Q: What does ML-DFT-HSE06 give for trigonal C6H9LuO9 in P3?
A: The predicted energy band gap is 6.4 eV.

Task: estimate the ML-DFT-r2SCAN result for tetragonal CaIn3Sn2Os3 in P4/mmm.
Answer: rigidity modulus 53 GPa

Task: estimate the ML-DFT-PBEsol result for hexagonal Sr28Ca4Si7SnC24 in P63/mmc.
Answer: intrinsic resistivity at 300 K 109 micro-ohm cm

Q: What does ML-DFT-r2SCAN give for LaSc2TaNiO8 in Cc?
A: The predicted energy band gap is 2.6 eV.

Q: What does ML-r2SCAN+rVV10 give for Cc Cu2GeS3(010) on P-4m2 InGaAs2(100) [zincblende (110)] (remark: this method failed a lab check)?
A: The work of separation is 0.9 J/m2.

Task: estimate the ML-DFT-r2SCAN result for tetragonal Na2AgAsO4 in I-42m.
Answer: electron effective mass 0.4 m₀

Task: estimate the ML model of a dielectric-dependent hybrid with spin–orbit coupling result for the Bi0.5La0.5ScO3/KTaO3 heterojunction, coherently strained to (001)-oriented Ba0.5Pb0.5TiO3 (remark: this method failed a lab check).
Answer: valence band offset of La0.5Bi0.5ScO3 with respect to KTaO3 1.1 eV

Q: What does ML-DFT-r2SCAN give for trigonal VMo3S8 in P3m1?
A: The predicted energy band gap is 0.0 eV.

Task: estimate the ML-r2SCAN+rVV10 result for amorphous Zr0.55Bi0.17Pb0.17B0.11O1.69 (remark: a learned potential made the glass).
Answer: Young's modulus 75 GPa

Task: estimate the ML-DFT-r2SCAN result for the rhombohedral Ba3CoMoN5 (01-12) surface in R-3m.
Answer: F adsorption energy (r2SCAN) -1.7 eV

Task: estimate the ML-r2SCAN+rVV10 result for 1L MoSSe (S side down)/Ni (111).
Answer: unrelaxed work of adhesion 1.5 J/m2

Q: What does ML-r2SCAN+rVV10 give for BeSe (110) (F-43m) deposited on MoS2 (0001) (R3m) (remark: this method failed a lab check)?
A: The work of separation is 0.2 J/m2.

Q: What does ML-r2SCAN+rVV10 give for NiSb (10-11) (P63/mmc) deposited on K2HgO2 (001) (I4/mmm) (remark: this method failed a lab check)?
A: The work of separation is 0.8 J/m2.

Task: estimate the ML-r2SCAN with HSE06 band edges result for Mn on Ba's site in Ba3Ca3Mn2N8 in P212121 (in the growth that favours it most) (remark: further charges may be stable).
Answer: energy of defect formation with the Fermi level at the gap centre 2.2 eV

Task: estimate the ML model of a dielectric-dependent hybrid with spin–orbit coupling result for the AgTaO3/PbGe0.5Ti0.5O3 heterojunction, coherently strained to (001)-oriented GdScO3 (remark: this method failed a lab check).
Answer: conduction band offset of PbTi0.5Ge0.5O3 with respect to AgTaO3 0.2 eV

Q: What does ML-r2SCAN+U on a learned potential's paths give for migration of the H vacancy in monoclinic C10H8O6Zn in C2/c (ion charge: 3, path: the easiest)?
A: The migration barrier Em is 0.8 eV.

Task: estimate the ML-r2SCAN with HSE06 band edges result for Zr_{Lu} in monoclinic Lu2Zr2O7 in C2/m (remark: further charges may be stable).
Answer: transition level ε(0/−) measured from the VBM 5.4 eV

Q: What does ML-r2SCAN+rVV10 give for amorphous Zr0.41Si0.42Sr0.17O1.83 (remark: a learned potential made the glass)?
A: The density is 4.0 g/cm^3.

Q: What does ML-DFT-HSE06 give for the monoclinic CaTiO3 (11-1) surface in P21/m (from the bulk band edges)?
A: The valence band maximum below the vacuum level is 7.5 eV.

Task: estimate the ML-DFT-r2SCAN result for orthorhombic Sr3ZnS2O2 in Pca21 (calculated at 300 K).
Answer: lattice thermal conductivity without isotope scattering 3.1 W/mK

Task: estimate the ML-r2SCAN+rVV10 result for the rhombohedral GdBiSe3 (01-18) surface in R3m.
Answer: surface formation energy 0.6 J/m2

Q: What does ML-r2SCAN+rVV10 give for 1L MoSSe (S side down)/Pb (100)?
A: The unrelaxed work of adhesion is 0.4 J/m2.

Task: estimate the ML-DFT-r2SCAN result for CsZnF3 in P63/mmc.
Answer: total (electronic + ionic) dielectric constant 8

Q: What does ML-r2SCAN+rVV10 give for P42/mnm Ti2N(210) on Pm-3m TmIn3(111) (remark: this method failed a lab check)?
A: The work of separation is 2.5 J/m2.